Predictions of a model fitted to DFT for materials that may not exist (not first-principles results).

Compound; Space group; Case; Method; Result
monoclinic Ti2AlGaFe2O10; Cc, No. 9; at T = 300 K; ML-r2SCAN+U; heat-capacity-weighted mean anharmonic linewidth relative to frequency (%) 2.36
La2Mg3Pt2Al; Cm; -; ML-DFT (r2SCAN); absorption cross section per unit volume of a small sphere in water from 400 to 700 nm 18.2 μm²/μm³
monoclinic C4H10CaCl2O10; C2/c, No. 15; -; ML-hybrid DFT (HSE06); estimated minimum direct band gap 6.32 eV
monoclinic Ba2CaSnSe4; P2/m, No. 10; -; ML-r2SCAN and r2SCAN+rVV10; maximum polar-mode LO frequency ω_LO 214 cm^-1
monoclinic RbTlTe; C2/m, No. 12; -; ML-r2SCAN + SOC; spin splitting ΔE_VB 0.00 meV
monoclinic V3Co4Cu2Si3Rh4; Cm, No. 8; -; ML-DFT (r2SCAN); 33 component of the elastic stiffness tensor in Voigt notation 325 GPa
hexagonal NaCe3SiO7; P63, No. 173; -; ML-DFT (r2SCAN); logarithmic volume derivative of the magnetic moment 0.05
monoclinic SrCa3Hf4O12; Pm, No. 6; at T = 300 K; ML-DFT (r2SCAN); polycrystalline lattice thermal conductivity (100 nm grain size) 2.53 W/m·K
rhombohedral MnPuF6; R-3, No. 148; -; ML-r2SCAN+U; hole effective mass along the c axis 5.4 m0
Nb12Al3Cu3Mo12Rh2; P-1; -; ML-DFT (r2SCAN); absorptive part of the interband relative permittivity at 1.5 eV 42.3
monoclinic MgS3; P21/m, No. 11; -; ML-r2SCAN+rVV10 and r2SCAN; mean energy of the longitudinal polar phonons 36.4 meV
monoclinic LaBSe3; P21/c, No. 14; -; ML-DD-r2SCANH with spin-orbit coupling; DD-r2SCANH minimum direct gap minus fundamental gap 0.162 eV
HfTiSn2; Cmcm; -; ML-DFT (r2SCAN); absorptive part of the interband relative permittivity at 1.25 eV 28.2
Cs2AuBi; P42/m; (211) surface, from the bulk band edges; ML-hybrid DFT (HSE06); electron affinity χ 1.30 eV
orthorhombic K2Pd3O4; Fddd, No. 70; -; ML-hybrid DFT (HSE06); estimated fundamental gap including spin–orbit effects 2.50 eV
orthorhombic PbZrO3(011) on benitoite-type BaTiSi3O9(11-20); -; -; ML-r2SCAN+rVV10 with HSE06 band edges; CBM of the film relative to the substrate 0.39 eV